Machine-learning estimates, not calculations

* Ni(111)/MoO$_{2}$(100) (tugarinovite type) interface: ML-predicted r2SCAN+rVV10 (remark: this method has passed no lab check, and failed one on pairs that react) interfacial cleavage energy 2.05 J m⁻²
* Nb$_{3}$S$_{4}$(10-10)/PdSb$_{2}$(100) interface: ML-predicted r2SCAN+rVV10 work of separation (WoS) 1.32 J m⁻²
* tetragonal GeO$_{2}$(100)/Ba$_{2}$SnO$_{4}$(001) interface: ML-predicted r2SCAN+rVV10 work of separation (WoS) 0.44 J m⁻²
* P42/mnm IrO2(110) on Pnma Co2Si(100): ML-predicted r2SCAN+rVV10 work of separation (WoS) 3.53 J m⁻²
* PtP$_{2}$(110)/KBr(110) interface: ML-predicted r2SCAN+rVV10 work of separation (WoS) 0.45 J m⁻²
* R-3m Bi4Se3(0001) on Pm-3m PrB6(111): ML-predicted r2SCAN+rVV10 work of separation (WoS) 0.5 J m⁻²
* YGe$_{3}$(010)/LaGa$_{2}$(10-12) interface: ML-predicted r2SCAN+rVV10 work of separation (WoS) 2.25 J m⁻²
* CsO(010)/CaCd$_{2}$P$_{2}$(0001) interface: ML-predicted r2SCAN+rVV10 work of separation (WoS) 0.64 J m⁻²
* CuPd(110)/TiB(210) (FeB type) interface: ML-predicted r2SCAN+rVV10 (remark: this method has passed no lab check, and failed one on pairs that react) interfacial cleavage energy 4.05 J m⁻²
* YB$_{2}$(11-20)/NbAs(001) interface: ML-predicted r2SCAN+rVV10 work of separation (WoS) 3.41 J m⁻²
* ZrN(100)/cubic C(100) interface: ML-predicted r2SCAN+rVV10 (remark: this method failed a lab check: work of separation) work of separation (WoS) 3.07 J m⁻²
* Pm-3m ScAl3(100) on R-3m CaCN2(01-12): ML-predicted r2SCAN+rVV10 (remark: this method failed a lab check: work of separation) work of separation (WoS) 0.6 J m⁻²
* BaMoO$_{3}$(110)/Ta(111) interface: ML-predicted r2SCAN+rVV10 work of separation (WoS) 2.87 J m⁻²
* TiSi$_{2}$(001) [Fddd]/hexagonal YSi$_{2}$(10-10) interface: ML-predicted r2SCAN+rVV10 work of separation (WoS) 2.24 J m⁻²
* Hf$_{5}$Ge$_{3}$(10-11)/YGe(010) interface: ML-predicted r2SCAN+rVV10 work of separation (WoS) 2.6 J m⁻²
* ErMg(100)/Ge(110) interface: ML-predicted r2SCAN+rVV10 (remark: this method failed a lab check: work of separation) work of separation (WoS) 2.85 J m⁻²
* Os(0001)/PdSb$_{2}$(111) interface: ML-predicted r2SCAN+rVV10 work of separation (WoS) 2.96 J m⁻²
* Ti(10-11)/Hf(10-10) interface: ML-predicted r2SCAN+rVV10 work of separation (WoS) 3.99 J m⁻²
* ThN(110)/Mo(110) interface: ML-predicted r2SCAN+rVV10 work of separation (WoS) 3.12 J m⁻²
* RuGe(100)/MgSb$_{2}$O$_{6}$(100) interface: ML-predicted r2SCAN+rVV10 work of separation (WoS) 1.63 J m⁻²
* Hf$_{3}$AlN(001)/PtSn$_{2}$(110) interface: ML-predicted r2SCAN+rVV10 work of separation (WoS) 2.35 J m⁻²
* HfSe$_{3}$(001)/DyCl$_{3}$(021) interface: ML-predicted r2SCAN+rVV10 work of separation (WoS) 0.14 J m⁻²
* SrSe(100)/BaTe(100) interface: ML-predicted r2SCAN+rVV10 work of separation (WoS) 0.36 J m⁻²
* SnS(100)/cubic C(110) interface: ML-predicted r2SCAN+rVV10 work of separation (WoS) 1.23 J m⁻²